# Values estimated by a neural network for known or invented materials

orthorhombic BaNd$_8$Si$_6$O$_{25}$ [Pnma, #62]; ML-PBE0 (remark: without LO-TO splitting); highest Γ-point phonon frequency: 1057 cm-1
triclinic BaP$_2$PbO$_6$ [P1, #1]; ML-r2SCAN+rVV10 (remark: without LO-TO splitting); highest Γ-point phonon frequency: 1121 cm-1